Estimated by a model fitted to DFT

We ran surrogate HSE06 on one Cu atom in place of a host Hf atom next to a single Cu interstitial in monoclinic HfO2 and found that its reaction energy gain for Cu_Hf(-2) + Cu_i(+2) → Cu_Hf–Cu_i(0) is 2.28 eV.